Neural-network predictions for real and hypothetical materials

[ML-HSE] rhombohedral KCu₄TeSe₃ [R3m, rhombohedral]: estimated energy band gap = 0.00 eV
[ML-HSE] tetragonal Cu₄Ga₄Ge₇Ba₁₂S₄ [P4̄, tetragonal]: estimated energy band gap = 0.12 eV
[ML-HSE] monoclinic Te₇H₁₇NO₂Si [P2₁, monoclinic]: estimated energy band gap = 1.45 eV
[ML-GW (G0W0@HSE06)] hexagonal TaHS₂ [P6₃/mmc, hexagonal]: estimated energy band gap = 2.79 eV
[ML-HSE] rhombohedral Zn₃InPTe₃ [R3m, rhombohedral]: estimated energy band gap = 1.62 eV
[ML-HSE] Be2Co3(P2O7)2·2H2O [P21/c]: estimated energy band gap = 4.81 eV
[ML-HSE] Sm2(CN2)3 [R-3c] (remark: 4f levels left out): estimated energy band gap = 5.09 eV
[ML-HSE] hexagonal Sr₆Re₄Si₅Pt₃ [P6̄, hexagonal]: estimated energy band gap = 0.00 eV
[ML-HSE] triclinic C₁₄H₁₁O₄Li [P1̄, triclinic]: estimated energy band gap = 3.55 eV
[ML-DD-r2SCANH with spin-orbit coupling] monoclinic Cs₂TlPaS₄ [P2/m, monoclinic]: estimated energy band gap = 2.19 eV
[ML-HSE] orthorhombic TiGeWO₆ [Cmmm, orthorhombic]: estimated energy band gap = 1.04 eV
[ML-HSE] cubic Cu₃Ge₂Si₃P₆ [I4̄3m, cubic]: estimated energy band gap = 0.99 eV